Within ML-r2SCAN meta-GGA, intermetallic LiCuCs in Pnma, No. 62 is found to have a shear modulus of 5.0 GPa.

Within ML-r2SCAN meta-GGA, K3GdZr2W2O13 in P-1, No. 2 is found to have a shear modulus of 54 GPa.

Within ML-r2SCAN meta-GGA, intermetallic Ba2Mg12Ag5 in R-3m, No. 166 is found to have a shear modulus of 19.0 GPa.

Within ML-r2SCAN meta-GGA, intermetallic Ti5In2Al in I4/mmm, No. 139 is found to have a shear modulus of 62 GPa.

Within ML-r2SCAN meta-GGA, SrMg2VSn in I4mm is found to have a shear modulus of 28.3 GPa.

Ti6GaFe6Sb3 in Cm was studied in ML-r2SCAN meta-GGA, where its shear modulus equals 82 GPa.

Within ML-r2SCAN meta-GGA, intermetallic Hf2CrCa in Fm-3m, No. 225 is found to have a shear modulus of 32.3 GPa.

YbHgO2 (ytterbium mercury oxide) in P-6, No. 174 was studied in ML-r2SCAN meta-GGA, where its shear modulus equals 30.3 GPa.

Within ML-r²SCAN+U, olivine-type CaMnSiO4 is found to have a shear modulus of 51 GPa.

Bi8Sb10Te20Se7 in R3m was studied in ML-r2SCAN meta-GGA, where its shear modulus equals 15.0 GPa.

Within ML-r²SCAN+U, ScFe3BiPO10 in P21, No. 4 is found to have a shear modulus of 57 GPa.

Within ML-r2SCAN meta-GGA, YCu4P3 (yttrium copper phosphide) in P4/nmm, No. 129 is found to have a shear modulus of 52 GPa.

Within ML-DFT (PBEsol), La3RhGa2 in Pnma is found to have a shear modulus of 17.6 GPa.

Hf2Ni in C2/m was studied in ML-r2SCAN meta-GGA, where its shear modulus equals 38.8 GPa.

Within ML-r²SCAN+rVV10, Ga2Bi2As2Se9 in C2/c is found to have a shear modulus of 13.0 GPa.

Within ML-r2SCAN meta-GGA, Ti7Cl12 in R3 is found to have a shear modulus of 13.5 GPa.

Within ML-r2SCAN meta-GGA, Lu6Os6Rh16Si (lutetium osmium rhodium silicide) in R3m, No. 160 is found to have a shear modulus of 95 GPa.

Li2CaCeS4 (lithium calcium cerium sulfide) in P2/m, No. 10 was studied in ML-r2SCAN meta-GGA, where its shear modulus equals 26.5 GPa.

Within ML-r2SCAN meta-GGA, LuZrMnB6 in P6mm is found to have a shear modulus of 205 GPa.

Within ML-r2SCAN meta-GGA, Zn3CdSi6Hg2P12 in P1, No. 1 is found to have a shear modulus of 50 GPa.

K3Cu5Te4 (potassium copper telluride) in P3c1, No. 158 was studied in ML-r2SCAN meta-GGA, where its shear modulus equals 17.4 GPa.

Ba2SrPbTe4 (barium strontium lead telluride) in Pmma, No. 51 was studied in ML-r²SCAN+rVV10, where its shear modulus equals 19.9 GPa.

Within ML-r2SCAN meta-GGA, HfScPdCu in P4mm is found to have a shear modulus of 45.2 GPa.

Pb4GeIr3O14 in R-3m, No. 166 was studied in ML-r2SCAN meta-GGA, where its shear modulus equals 95 GPa.

TlPd2VTe4 (thallium palladium vanadium telluride) in Ama2, No. 40 was studied in ML-r2SCAN meta-GGA, where its shear modulus equals 8.8 GPa.

Within ML-r2SCAN meta-GGA, intermetallic Ca4MgPb3 in Im-3m, No. 229 is found to have a shear modulus of 19.8 GPa.

Within ML-r2SCAN meta-GGA, Fe2ZnAl4Ge (iron zinc aluminum germanide) in Cc, No. 9 is found to have a shear modulus of 70 GPa.

Ca3YZn4 in Amm2 was studied in ML-r2SCAN meta-GGA, where its shear modulus equals 18.9 GPa.

Tc3Ge7 in Cmcm was studied in ML-r2SCAN meta-GGA, where its shear modulus equals 96 GPa.

Within ML-r²SCAN+rVV10, Sm2CTe in P63/mmc, No. 194 is found to have a shear modulus of 56 GPa.

Within ML-r2SCAN meta-GGA, intermetallic TaNb6Ni6 in R-3m, No. 166 is found to have a shear modulus of 95 GPa.

Cd2Cu3HgS4O2 in C2/c was studied in ML-r²SCAN+rVV10, where its shear modulus equals 17.9 GPa.